CdLiPS$_{4}$ (space group I$\bar{4}$, #82) by ML-DFT (r2SCAN) → valence-band hole effective mass 1.49 mₑ
Re$_{2}$W$_{5}$Y (space group R$\bar{3}$m, #166) by ML-DFT (r2SCAN) → modulus of rigidity 104 GPa
a-Si$_{24}$Y$_{16}$O$_{36}$N$_{24}$ by ML-r2SCAN+rVV10 (remark: a learned potential made the glass) → elastic modulus 125 GPa
VRh3 on InAlAs2(001) by ML-DFT (r2SCAN) → interface energy 0.49 J m⁻²
amorphous Ge51Ga20S29 by ML-r2SCAN+D3 (remark: a learned potential made the glass) → energy of formation (E$_{form}$) -0.25 eV/atom
Hf$_{15}$O$_{48}$SSr$_{16}$ (space group R3m, #160) by ML-DFT (r2SCAN) → estimated band gap E$_{g}$ 3.54 eV
Ni$_{3}$Se$_{8}$Ta$_{2}$ (space group Pbam, #55), Hf-on-Ta substitution by ML-r2SCAN with HSE06 band edges (remark: further charges may be stable) → ε(0/+1) − E$_{v}$ 0.15 eV
FGdS(113) slab (space group P4/nmm, #129), from the bulk band edges by ML-hybrid DFT (HSE06) → IP 6.21 eV